Rough figures, taken from calculations and perturbed at random.

Approximate r²SCAN (Ansatz, relaxing) segregation energy normalized by the number of defects for a Σ27(552) grain boundary in Mo with S for its roomy atom and its tight atom taken out: -2.0 eV.
Approximate HSE06 + spin-orbit coupling valence band discontinuity ΔE_v (positive if higher in the first layer) for the Al₀.₂₅In₀.₇₅As/InAs interface, coherently strained to (110)-oriented GaAs₀.₃₇₅Sb₀.₆₂₅: about -0.09 eV.
Property: max. E_TS over solute jumps; system: vacancy-mediated zirconium diffusion on the aluminum sublattice in corundum Al₂O₃ (q = -2); approximate r2SCAN value: 2.2 eV.
For reference, the approximate r2SCAN three-dimensional diffusion barrier (upper limit) for interstitial zinc diffusion in wurtzite BeO (q = 0) is about 1.90 eV.
The table lists the approximate dielectric-dependent hybrid + spin-orbit coupling conduction band discontinuity ΔE_c (positive if higher in the second layer) for the Sr₀.₅Pb₀.₅Zr₀.₂₅Ge₀.₇₅O₃/PbTiO₃ interface, coherently strained to (001)-oriented Sr₀.₅Pb₀.₅Zr₀.₂₅Ge₀.₇₅O₃ (remark: this method failed a lab check: barrier for electrons) as about -1.10 eV.
The approximate r²SCAN+rVV10 number for the work of separation W_sep of Ag₂SO₄(001) (Fddd) grown on LaOBr(001) (P4/nmm) is 0.64 J/m2.
Result for vacancy-mediated vanadium diffusion on the ruthenium sublattice in hcp Ru, approximate r2SCAN level, vacancy formation energy (VFE): 3.3 eV.
This section concerns vacancy-mediated tantalum diffusion on the titanium sublattice in hcp Ti, whose diffusion activation energy in approximate r2SCAN is 2.36 eV.
For sample 2 of the contact of amorphous Ti₀.₃₃Si₀.₆₇ on silicon with Si replaced by In at plane 4, site 1 (4 Si neighbours), we find the approximate r²SCAN (Ansatz, on VASP's structure, spin orbit: False) E_seg (bulk → site) to be 0.01 eV.
When the Ca₃BiN(110) (Pm3̄m)/SiC₂N₄(110) (Pn3̄m) heterojunction is treated with approximate r²SCAN+rVV10 with HSE06 band edges, the conduction band discontinuity ΔE_c (positive if higher in the film) is about -2.19 eV.
The approximate PBE0 binding energy for (Si_Al-Zn_Al) (q = 0) formed from Si_Al (q = +1) + Zn_Al (q = -1) (energy cost of separating the pair) for Si on Al's site next to Zn on Al's site in alpha-Al2O3 (R-3c) is about 0.79 eV.
The predicted lowest energy found relative to the nearest-neighbour configuration for defects 3.23 Å apart in charge state +3 for the V_N–In_Ga pair in wurtzite GaN (P6₃mc), using approximate r2SCAN, is -0.04 eV.
The approximate dielectric-dependent hybrid + spin-orbit coupling functional places the valence band discontinuity ΔE_v (positive if higher in the first layer) for the Pb₀.₅Ba₀.₅SnO₃/PbSnO₃ interface, coherently strained to (001)-oriented Ba₀.₅Pb₀.₅SnO₃ at -0.5 eV.
Here the hole barrier height for LiPb(112̄0) (R3̄m) on a Cu₂CdGeTe₄(110) (I4̄2m) substrate (remark: this method failed a lab check: a barrier's change between two metals on one substrate) is given by approximate r²SCAN+rVV10 with HSE06 band edges as 0.51 eV.
At the approximate HSE06 level, the binding energy for neutral pair from neutral constituents (energy cost of separating the pair) for the Cuᵢ–Y_Hf pair in m-HfO₂ is about 5.27 eV.
What does approximate HSE06 give for the metastable charge-state transition level (+1/+2) under the CBM of the N_O–Li_Zn pair in wurtzite ZnO (remark: the host may rearrange around Li_Zn–N_O(+2))? 1.30 eV.
